Estimates, from a fitted model

For each compound: ML-estimated Debye temperature [K]; ML-estimated highest phonon frequency [cm-1]
Cu₂SrP₂: 337 310
Ir₄CrGa₂Mn: 297 280
Fe₂NiLa: 232 260
FeN₄: 445 1600
HfTaFe: 270 280
TiLa₃Ge₅: 294 270
P0.58N0.42: 474 950
Y0.1Sm0.9: 165 130
Co(BiS2)2: 202 330
LaNi3B2: 450 570
LaO2Si2: 432 680
Sc₀.₀₈In₀.₉₂F₃: 273 610
cubic IrGa₂Mg (Fm3̄m, #225): 278 290
Ni(HSe)2: 231 2000
Dy0.2Y0.8IrSn: 250 220
In0.704Pd0.7305Al0.0635Au0.502: 195 220